Rough figures, taken from calculations and perturbed at random.

The Eb (isolated defects minus complex) for neutral pair from neutral constituents for a substitutional Al impurity at the Hf site paired with a substitutional Y impurity at the Hf site in HfZrO4 (Pc, monoclinic, chemically ordered alloy) (remark: the host may rearrange around Al_Hf–Y_Hf(0)), according to approximate HSE06, is 0.6 eV.
Approximate HSE06 puts the Eb (isolated defects minus complex) for neutral pair from neutral constituents for a substitutional Be impurity at the In site paired with a substitutional N impurity at the P site in InP at about -0.50 eV.
We consider P on Si's site next to a vacancy of O in α-quartz SiO2 (P3221), for which the approximate HSE06 Eb (isolated defects minus complex) for neutral pair from neutral constituents is about 1.11 eV.
Result for C at a substitutional site paired with S at a substitutional site in Si, approximate HSE06 level, Eb (isolated defects minus complex) for neutral pair from neutral constituents: 1.02 eV.
